# Values estimated by a neural network for materials that may not exist (not simulated directly)

Calculations on Al2 As3 S3 Sc3 (Pmm2) with ML-r²SCAN yield a maximum energy harvesting figure of merit of 0.97 GPa.

Calculations on F6 Rb1 Rh1 Zn1 (P312) with ML-r2SCAN+U and HSE06 yield a maximum energy harvesting figure of merit of 0.33 GPa.